Predictions of a model fitted to DFT for possibly hypothetical materials (not first-principles results):

Within ML-DFT-r2SCAN, Ba3CuAg2 (F-43m) is found to have an imaginary part of the interband dielectric function at 1.25 eV of 4.97. Within ML-DFT-r2SCAN, Al5ScMg4 (P63/m) is found to have an imaginary part of the interband dielectric function at 1.25 eV of 52.1. Within ML-DFT-r2SCAN, Sr4Ag2In (R-3m) is found to have an imaginary part of the interband dielectric function at 1.25 eV of 21.5. Y2Pt2In (Cmmm) was studied in ML-DFT-r2SCAN, where its imaginary part of the interband dielectric function at 1.25 eV equals 22.2. AlTbRuRh (P4mm) was studied in ML-DFT-r2SCAN, where its imaginary part of the interband dielectric function at 1.25 eV equals 15.4. BaYAuGa2 (I-4m2) was studied in ML-DFT-r2SCAN, where its imaginary part of the interband dielectric function at 1.25 eV equals 21.2. Within ML-r2SCAN+rVV10, La4GeCrSe2 (P2/m) is found to have an imaginary part of the interband dielectric function at 1.25 eV of 13.5. Li6PaS6 (R-3m) was studied in ML-DFT-r2SCAN, where its imaginary part of the interband dielectric function at 1.25 eV equals 0.67. Within ML-DFT-r2SCAN, V6PtMg (Pm-3) is found to have an imaginary part of the interband dielectric function at 1.25 eV of 50.3. La3DyGa8Co6 (P-3m1) was studied in ML-DFT-r2SCAN, where its imaginary part of the interband dielectric function at 1.25 eV equals 31.5. Cu5AuPa2 (Pbam) was studied in ML-DFT-r2SCAN, where its imaginary part of the interband dielectric function at 1.25 eV equals 35.7. Nb5Ir (Cmmm) was studied in ML-DFT-r2SCAN, where its imaginary part of the interband dielectric function at 1.25 eV equals 49.7.